ML estimates for real and hypothetical materials (not simulated directly)

| crystal | functional | remark | work of separation [J/m²] |
|---|---|---|---|
| NiAl(110) deposited on LaGaO₃(120) | ML-r2SCAN+rVV10 | this method failed a lab check | 1.34 |